1. amorphous Si$_{0.5}$Al$_{0.5}$O$_{1.27}$N$_{0.32}$: ML-hybrid DFT (HSE06) (remark: a learned potential made the glass) estimated electronic gap counting tail states 4.63 eV
2. amorphous Al39La29Si28Ti4 oxide: ML-hybrid DFT (HSE06) (remark: a learned potential made the glass) estimated electronic gap counting tail states 5.17 eV
3. amorphous GeO$_{2}$-Sc$_{2}$O$_{3}$-Al$_{2}$O$_{3}$ (molar ratio 83.7:14:2.3): ML-DFT (r2SCAN) (remark: a learned potential made the glass) estimated electronic gap counting tail states 3.68 eV
4. amorphous Si$_{0.75}$Sr$_{0.25}$O$_{1.25}$N$_{0.33}$: ML-hybrid DFT (HSE06) (remark: a learned potential made the glass) estimated electronic gap counting tail states 4.46 eV
5. amorphous Si$_{0.72}$Al$_{0.28}$O$_{1.4}$N$_{0.31}$: ML-hybrid DFT (HSE06) (remark: a learned potential made the glass) estimated electronic gap counting tail states 4.97 eV
6. amorphous S$_{51}$Sb$_{31}$Ge$_{10}$Ga$_{8}$: ML-hybrid DFT (HSE06) (remark: a learned potential made the glass) estimated band gap excluding tail states 1.95 eV
7. amorphous SiO$_{2}$-Y$_{2}$O$_{3}$-La$_{2}$O$_{3}$ (molar ratio 74.2:17:8.8): ML-DFT (r2SCAN) (remark: a learned potential made the glass) estimated electronic gap counting tail states 4.59 eV
8. amorphous Ga33Ge8Te59: ML-hybrid DFT (HSE06) (remark: a learned potential made the glass) estimated band gap excluding tail states 1.62 eV
9. amorphous SiO$_{2}$-Al$_{2}$O$_{3}$-Ta$_{2}$O$_{5}$ (molar ratio 91.3:6:2.7): ML-DFT (r2SCAN) (remark: a learned potential made the glass) estimated electronic gap counting tail states 4.42 eV
10. amorphous Si$_{31}$Te$_{24}$Se$_{23}$Ge$_{22}$: ML-hybrid DFT (HSE06) (remark: a learned potential made the glass) estimated band gap excluding tail states 1.73 eV
11. amorphous S$_{55}$Ge$_{30}$Ga$_{15}$: ML-r²SCAN+D3 (remark: a learned potential made the glass) estimated band gap excluding tail states 1.95 eV
12. amorphous Si52Al28Ta20 oxynitride with 35% N: ML-DFT (r2SCAN) (remark: a learned potential made the glass) estimated electronic gap counting tail states 2.64 eV